{"formula": "Ti", "sg": "P63/mmc", "case": "dilute Co solute", "xc": "ML-r2SCAN meta-GGA", "solution energy E_sol (elemental solute reference) [eV]": 0.6}
{"formula": "Al(100) (Fm-3m)/Ba4Ta2O9(0001) (P63/m)", "xc": "ML-r²SCAN+rVV10", "remark": "this method failed a lab check", "separation work [J m-2]": 0.3}
{"formula": "interface between amorphous Al0.7La0.3O1.5 and GaN", "xc": "ML-r²SCAN with hybrid band edges", "remark": "a learned potential made the glass; this method failed a lab check", "conduction band discontinuity ΔE_c (positive if higher in Al0.7La0.3O1.5) [eV]": 2.3}
{"formula": "Si0.875Sn0.125/Si0.15625Ge0.84375 on Si0.75Ge0.25(001)", "xc": "ML-HSE06 + spin-orbit coupling", "remark": "this method failed a lab check", "valence band discontinuity ΔE_v (positive if higher in Si0.875Sn0.125) [eV]": -0.4}